These calculated values have been blurred a little, so none is exact

{"compound": "α-Al2O3", "system": "nearest-neighbor pair of substitutional C on the O sublattice and substitutional C on the Al sublattice", "method": "approximate HSE06", "remark": "a level of C_Al–C_O may be missing", "ε(0/-1) measured down from the conduction band edge [eV]": 4.57}
{"compound": "monoclinic ZrO2", "space_group": "P21/c", "system": "C at a site normally held by O in the first coordination shell of the F-on-O substitution", "method": "approximate HSE06", "distance of the +5/-1 level below the conduction band [eV]": 2.9}
{"compound": "monoclinic HfO2", "space_group": "P21/c", "system": "Lu on Hf's site next to interstitial F", "method": "approximate HSE06", "remark": "Lu_Hf–F_i can rearrange into a lower defect; F_i can rearrange into a lower defect", "pair binding energy (Lu_Hf(-1) + F_i(-1) → Lu_Hf–F_i(-2)) [eV]": -0.38}
{"compound": "3C-SiC", "system": "one O atom in place of a host C atom as a nearest neighbour of the C monovacancy", "method": "approximate HSE06", "energy lowering upon pairing, O_C(+1) + v_C(0) → O_C–v_C(+1) [eV]": 1.79}